Estimates for ideal, clean interfaces

formula; theory; remark; work of separation [J/m²]
AlGaN2(010) [wurtzite (10-10)] on top of Ba3Nb2O8(0001); ML-r²SCAN+rVV10; -; 1.38
Cd(0001) on Mo2N(001) (anti-anatase structure); ML-r²SCAN+rVV10; this method has passed no lab check, and failed one on pairs that react; 1.85
Ti(10-11) on top of MgO(100); ML-r²SCAN+rVV10; this method failed a lab check: work of separation; 1.59
LiGa(100) on top of VTc(110); ML-r²SCAN+rVV10; -; 3.25
HoRh(110) on top of SrNbO3(010); ML-r²SCAN+rVV10; -; 2.91
Cmcm Ca3VN3(010) on P63/mmc LiNbO2(0001); ML-r²SCAN+rVV10; -; 1.36
Ti2GaC(0001) on top of Ru(10-11); ML-r²SCAN+rVV10; -; 6
Ti2N(110) on top of trigonal La2O3(01-11); ML-r²SCAN+rVV10; this method failed a lab check: work of separation; 2.01
Pd(100) on top of rhombohedral InSe(0001); ML-r²SCAN+rVV10; this method failed a lab check: work of separation; 1.29
PbTi3O7(001) on top of AlP(111)A; ML-r²SCAN+rVV10; -; 1.84
Fd-3m YPt2(100) on P-3m1 Sm2O2S(01-11); ML-r²SCAN+rVV10; this method failed a lab check: work of separation; 1.54
Pd(001)/CaWO4(001) (scheelite type) stack; ML-r²SCAN+rVV10; this method failed a lab check: a work of adhesion's change between two substrates; 0.75
Ca(001)/RhSi(110) (FeSi type) stack; ML-r²SCAN+rVV10; this method has passed no lab check, and failed one on pairs that react; 2.34
Si(111) on top of TlSbTe2(0001); ML-r²SCAN+rVV10; -; 0.74
YCo5(0001) on top of Ba3V2O8(0001); ML-r²SCAN+rVV10; this method failed a lab check: work of separation; 0.68
VRh3(100) on top of LuN(100); ML-r²SCAN+rVV10; this method failed a lab check: work of separation; 2.39
YPt2(110) on top of Ti3AlC2(0001); ML-r²SCAN+rVV10; -; 4.3
KF(100) on top of ferroelectric orthorhombic HfO2(110); ML-r²SCAN+rVV10; -; 1.24
P-62m TaN(11-20) on I-42d CuInTe2(001); ML-r²SCAN+rVV10; this method failed a lab check: work of separation; 0.64
Pt3Sn(111)/Si-terminated RuSi(111) (caesium chloride type) stack; ML-r²SCAN+rVV10; this method has passed no lab check, and failed one on pairs that react; 3.26
Mn5Ge3(10-10) on top of ScNi2(100); ML-r²SCAN+rVV10; -; 3.3
TiAl(101)/TiSi2(111) (C49 structure) stack; ML-r²SCAN+rVV10; this method has passed no lab check, and failed one on pairs that react; 3.19
Pt3Sn(111)/CoSi(001) (FeSi type) stack; ML-r²SCAN+rVV10; this method has passed no lab check, and failed one on pairs that react; 3.29
Nb3Sn(100) on top of SnSb2Te4(0001); ML-r²SCAN+rVV10; this method failed a lab check: work of separation; 2.18